Estimates, from a fitted model

Specification: ML-estimated transverse velocity of LiPm2AlSi2O9, 4.10 km/s
In addition, the ML-estimated transverse sound velocity of ZnAgSb is 1749 m/s.